Learned estimates of DFT results for materials that may not exist:

- Y2LaNi4Ga2 (C2/m): ML-r²SCAN states at the Fermi level 0.66 per eV per atom
- Bi(0001) coating on Co2Si-type Ni2Si(210): ML-r2SCAN+rVV10 spacing 2.0 Å
- Rb3(Ga12H12)At (R-3m): ML-r2SCAN shifted to the HSE06 gap refractive index at 589 nm (along c) 2.6
- luberoite (Pt5Se4): ML-r2SCAN+D4 density 13 g/cm³